ML estimates for possibly hypothetical materials (not calculations)

Sr2CrSbO6 (space group P21/m), at 300 K
functional: ML-r2SCAN+U
frequency at 50% cumulative lattice thermal conductivity: 71.9 1/cm